Learned estimates of DFT results for materials that may not exist.

We ran ML-r²SCAN+rVV10 on FrCdAgS2 (Cmme) and found that its ΔHf (incl. SOC) is -0.8 eV/atom.